Estimated by a model fitted to DFT

Formula  Space group  Case  Functional  Result
rutile tin(IV) oxide  P4$_{2}$/mnm, No. 136  As–Ta complex (AsSn–TaSn)  surrogate HSE06  binding energy (positive means attraction) for (As$_{\mathrm{Sn}}$-Ta$_{\mathrm{Sn}}$)$^{0}$ formed from As$_{\mathrm{Sn}}^{-1}$ + Ta$_{\mathrm{Sn}}^{+1}$ 0.85 eV
baddeleyite-type hafnium dioxide  -  Lu–N complex (LuHf–NO)  surrogate HSE06  binding energy (positive means attraction) for E$_{F}$ = E$_{v}$ + E$_{g}$/2 -0.42 eV
bixbyite In2O3  Ia-3  Ag on In's site next to Cu on In's site  surrogate HSE06  binding energy (positive means attraction) for (Ag$_{\mathrm{In}}$-Cu$_{\mathrm{In}}$)$^{-1}$ formed from Ag$_{\mathrm{In}}^{-1}$ + Cu$_{\mathrm{In}}^{0}$ 0.77 eV
θ-aluminium oxide  -  C–Mg complex (CO–MgAl)  ML-predicted HSE06  binding energy (positive means attraction) for p-type limit, E$_{F}$ = E$_{v}$ 3.17 eV
3C-carborundum  -  Ga–O complex (Ga$_{\mathrm{C}}$–O$_{\mathrm{i}}$)  ML-HSE06  binding energy (positive means attraction) for (Ga$_{\mathrm{C}}$-O$_{\mathrm{i}}$)$^{+1}$ formed from Ga$_{\mathrm{C}}^{+1}$ + O$_{\mathrm{i}}^{0}$ 1.22 eV
monoclinic zirconium oxide  P2$_{1}$/c, No. 14  P–Co complex (P$_{\mathrm{O}}$–Co$_{\mathrm{i}}$)  estimated HSE06  binding energy (positive means attraction) for neutral defects 2.4 eV
diamond cubic elemental silicon  -  Ag–Cu complex (Ag$_{\mathrm{Si}}$–Cu$_{\mathrm{i}}$)  surrogate HSE06  binding energy (positive means attraction) for E$_{F}$ = E$_{v}$ + E$_{g}$/2 0.77 eV
sinoite (disilicon dinitride oxide)  -  Hf–Hf complex (HfSi–HfSi)  ML-HSE06  binding energy (positive means attraction) for (Hf$_{\mathrm{Si}}$-Hf$_{\mathrm{Si}}$)$^{0}$ formed from Hf$_{\mathrm{Si}}^{0}$ + Hf$_{\mathrm{Si}}^{0}$ 0.12 eV
α-quartz germanium oxide  -  vacancy–Cr complex (Vac$_{\mathrm{O}}$–Cr$_{\mathrm{i}}$)  estimated HSE06  binding energy (positive means attraction) for (Vac$_{\mathrm{O}}$-Cr$_{\mathrm{i}}$)$^{+2}$ formed from Vac$_{\mathrm{O}}^{0}$ + Cr$_{\mathrm{i}}^{+2}$ 0.78 eV
rhombohedral LaAlO3  R-3c  Be on Al's site next to Ti on Al's site  estimated HSE06  binding energy (positive means attraction) for (Be$_{\mathrm{Al}}$-Ti$_{\mathrm{Al}}$)$^{0}$ formed from Be$_{\mathrm{Al}}^{-1}$ + Ti$_{\mathrm{Al}}^{+1}$ 0.29 eV
alpha-quartz silicon(IV) oxide  P3$_{2}$21, No. 154  Cu–F complex (Cu$_{\mathrm{i}}$–F$_{\mathrm{i}}$)  surrogate HSE06  binding energy (positive means attraction) for (Cu$_{\mathrm{i}}$-F$_{\mathrm{i}}$)$^{0}$ formed from Cu$_{\mathrm{i}}^{+1}$ + F$_{\mathrm{i}}^{-1}$ 1.45 eV
hafnium zirconate (HfZrO$_{4}$)  Pc, No. 7  Cd–La complex (CdZr–LaZr), atomically ordered alloy  ML-predicted HSE06  binding energy (positive means attraction) for (Cd$_{\mathrm{Zr}}$-La$_{\mathrm{Zr}}$)$^{-3}$ formed from Cd$_{\mathrm{Zr}}^{-2}$ + La$_{\mathrm{Zr}}^{-1}$ -0.16 eV